Task: estimate the ML-r2SCAN meta-GGA result for Ba2CaAl4Ge3 (space group P-6c2).
Answer: reflectivity at 633 nm 50 %